ML estimates.

According to ML-r2SCAN+rVV10, the AlGaAs2(100) [zincblende (110)]/SrMoO4(001) interface, coincidence cell 2 has a shortest distance across of 1.8 Å.